- Sr2CuHfS5 (Cmc21): ML-r²SCAN unscreened plasma frequency 1.55 eV
- ordered Si3Sb0.5As3.5 (R-3): ML-r²SCAN K0 21.2 GPa
- HfTh2Pd3 (P-3m1): ML-r²SCAN unscreened plasma frequency 3.46 eV
- Hf0.42Ti0.24La0.19Al0.15Ox glass: ML-r²SCAN with HSE06's shift (remark: a learned potential made the glass; this method failed a lab check) predicted optical gap E_opt from Tauc extrapolation 4.47 eV